Rough figures, taken from calculations and perturbed at random.

With the approximate HSE06 functional, the transition level above valence band (+1/0) for a complex of a Ca dopant on a La site and a Si dopant on an Al site (Ca<sub>La</sub>–Si<sub>Al</sub>) in rhombohedral perovskite LaAlO<sub>3</sub> works out to -0.09 eV.
When the digallium pentatelluride (100) [I4/m]/bismuth oxysulfide (021) [Pnnm] heterointerface is treated with approximate r2SCAN+rVV10 with HSE06 band edges, the conduction offset (film less substrate) is -0.3 eV.
Estimated transition level below conduction band (0/-1) for a complex of an Al dopant on a Si site and a Ti dopant on a Hf site (Al<sub>Si</sub>–Ti<sub>Hf</sub>) in HfSiO<sub>4</sub> (I4<sub>1</sub>/amd) (approximate HSE06): 6.49 eV.
[approximate HSE06] The metastable transition level below conduction band (+1/0) for a complex of an Al dopant on a Zr site and a Cl dopant on an O site (Al<sub>Zr</sub>–Cl<sub>O</sub>) in monoclinic ZrO<sub>2</sub> (P2<sub>1</sub>/c) is about 4.63 eV.
Q: What is the approximate r2SCAN+rVV10 with HSE06 band edges valence offset (film less substrate) for the tungsten disulfide (0001) [P6<sub>3</sub>/mmc]/cadmium selenide (10-10) [P6<sub>3</sub>mc] heterointerface? A: 0.33 eV.
In the approximate r2SCAN description of Ag in Al at 450 K, the segregation energy at the deepest site is -0.33 eV.
What does approximate HSE06 give for the binding energy (positive if they attract) (between neutral defects) of a complex of a Lu dopant on a Hf site and a F interstitial defect (Lu<sub>Hf</sub>–F<sub>i</sub>) in monoclinic HfO<sub>2</sub> (P2<sub>1</sub>/c) (remark: Lu_Hf–F_i(0) can rearrange into a lower defect; the host may rearrange around Lu_Hf–F_i(0); Lu_Hf–F_i can rearrange into a lower defect; the host may rearrange around F_i(0); F_i can rearrange into a lower defect)? about 0.60 eV.
The approximate r2SCAN functional places the top of the highest hop in which the guest moves for Cl migration by the vacancy mechanism in ZnTe (F-43m, zinc-blende, on Te's site, paired with a vacancy of Te, charge +3) (remark: The guest and the vacancy have formal charges of one sign, so they may repel, and be kept together only by the definition; The lowest form's or the saddle's largest moves, in the smaller cell and then in HSE06, add up to over 0.8 Å, so HSE06's value is less sure) at 0.73 eV.
